Estimated by a model fitted to DFT

formula	symmetry	system	method	remark	result
AlN	-	complex of a calcium-on-aluminum substitution and a manganese-on-aluminum substitution	ML-HSE06	-	pairing energy (positive means attraction) for neutral pair from neutral constituents 1.13 eV
Sc2O3	Ia-3	C migration by the vacancy mechanism, bixbyite, on O's site, paired with a vacancy of O, charge -2	ML-r2SCAN	-	migration barrier 2.96 eV
TeZn	-	complex of an oxygen-on-tellurium substitution and beryllium at an interstitial site	ML-predicted HSE06	-	pairing energy (positive means attraction) for O_Te× + Beᵢ× ⇌ (O_Te–Beᵢ)× 0.67 eV
diamond-cubic C	-	migration of the oxygen interstitial, -2 charge state	surrogate HSE06	-	migration barrier 3.19 eV
GaInO₄Zn	P2/m, No. 10	complex of a beryllium-on-indium substitution and a vacancy on the zinc sublattice, ordered arrangement of the alloy atoms	surrogate HSE06	-	pairing energy (positive means attraction) for Be_In× + V_Zn• ⇌ (Be_In–V_Zn)• 0.82 eV
CuAu-I ordered In₀.₅Ga₀.₅As	-	complex of a cadmium-on-gallium substitution and nickel at an interstitial site, ordered arrangement of the alloy atoms	ML-estimated HSE06	shallow levels aren't counted	(+1/0) donor level above the valence band 0.36 eV
Ge	-	complex of hydrogen at an interstitial site and potassium at an interstitial site	estimated HSE06	shallow levels aren't counted	(+2/0) transition level above the valence band 0.04 eV
tetragonal O₃SrTi	-	complex of a carbon-on-oxygen substitution and a gallium-on-strontium substitution	surrogate HSE06	-	pairing energy (positive means attraction) for EF = Ev + Eg/2 0.95 eV
GaP	-	complex of a rhenium-on-gallium substitution and nickel at an interstitial site	ML-HSE06	-	pairing energy (positive means attraction) for Re_Ga• + Niᵢ• ⇌ (Re_Ga–Niᵢ)•• 0.22 eV
beta-Ga₂O₃	-	complex of a hafnium-on-gallium substitution and copper at an interstitial site	ML-HSE06	-	pairing energy (positive means attraction) for Hf_Ga• + Cuᵢ′ ⇌ (Hf_Ga–Cuᵢ)× 0.86 eV
4H-CSi	-	complex of a boron-on-carbon substitution and fluorine at an interstitial site	estimated HSE06	-	pairing energy (positive means attraction) for B_C× + Fᵢ• ⇌ (B_C–Fᵢ)• 2.17 eV
TiN	Fm-3m	K migration by the vacancy mechanism, rock-salt, on N's site, paired with a vacancy of N	surrogate r2SCAN	-	migration barrier 3.25 eV
sinoite (N₂OSi₂)	-	complex of a hafnium-on-silicon substitution and a nitrogen interstitial	estimated HSE06	shallow levels aren't counted	(−2/−3) triple acceptor level above the valence band 4.71 eV
AlAs	-	complex of a chlorine-on-arsenic substitution and a vacancy on the aluminum sublattice	ML-predicted HSE06	-	pairing energy (positive means attraction) for Cl_As•• + V_Al′ ⇌ (Cl_As–V_Al)• 2.09 eV
α-quartz SiO2	P3221	P on Si's site next to Si on O's site	ML-HSE06	shallow levels aren't counted	(−1/−3) transition level above the valence band 7.48 eV
molybdenite (MoS₂)	P6₃/mmc, No. 194	complex of a lanthanum-on-molybdenum substitution and antisite sulfur on the molybdenum sublattice	ML-estimated HSE06	-	pairing energy (positive means attraction) for n-type limit, EF = Ec 0.29 eV
AsGa	-	complex of a carbon-on-arsenic substitution and hydrogen at an interstitial site	estimated HSE06	-	pairing energy (positive means attraction) for EF = Ev + Eg/2 1.36 eV
HfZrO4	Pc	P on Zr's site next to interstitial C, an ordered alloy	ML-estimated HSE06	-	pairing energy (positive means attraction) for P_Zr× + Cᵢ′′ ⇌ (P_Zr–Cᵢ)′′ 2.08 eV
diamond cubic Si	Fd-3m	interstitial H next to interstitial Si	ML-estimated HSE06	-	pairing energy (positive means attraction) for Hᵢ• + Siᵢ× ⇌ (Hᵢ–Siᵢ)• 2.53 eV
zinc blende AsB	-	vacancy-assisted diffusion of substitutional strontium on boron sites, +2 charge state	ML-HSE06	-	migration barrier 3.85 eV
β-N₄Si₃	-	complex of a lithium-on-silicon substitution and an oxygen-on-nitrogen substitution	ML-predicted HSE06	shallow levels aren't counted	(−1/−2) double acceptor level above the valence band 1.71 eV
monoclinic ZrO2	P21/c	Mo on Zr's site next to Sr on Zr's site	estimated HSE06	-	pairing energy (positive means attraction) for neutral pair from neutral constituents 4.47 eV
Y3Al5O12	Ia-3d	W migration by the interstitial mechanism, garnet, charge +1	ML-estimated r2SCAN	-	migration barrier 1.2 eV
tungstenite (S₂W)	P6₃/mmc, No. 194	complex of an iron-on-tungsten substitution and manganese at an interstitial site	estimated HSE06	-	pairing energy (positive means attraction) for Fe_W′′ + Mnᵢ•• ⇌ (Fe_W–Mnᵢ)× 2.33 eV